These calculated values have been blurred a little, so none is exact

According to approximate HSE, a Mg_Hf-V_O pair in o-HfO2 (Pca21, No. 29) has an Eb for Mg_Hf (q = -2) + V_O (q = +2) → (Mg_Hf-V_O) (q = 0) (isolated defects minus complex) of 1.76 eV.